| Crystal | Space group | Case | Theory | Remark | Result |
|---|---|---|---|---|---|
| Sc2IrCu | No. 71 | - | ML-r²SCAN | - | bulk modulus B 130 GPa |
| LaCuAlSi2 | No. 119 | (112) face | an ML model of the study of adsorption in HSE06 (starting from r2SCAN's structures) | - | DFT-HSE06 adsorption energy of atomic sulfur -1.63 eV |
| β-Sc0.25Ga1.75O3/β-Al1.25In0.25Ga0.5O3 on β-Ga2O3(001) | - | - | an ML model of a dielectric-dependent hybrid + spin-orbit coupling | this method failed a lab check | ΔEc (β-Al1.25In0.25Ga0.5O3 relative to β-Sc0.25Ga1.75O3) 0.42 eV |
| PbPdF4 | No. 140 | - | ML-GW (G0W0@r2SCAN) | - | predicted band gap 3.64 eV |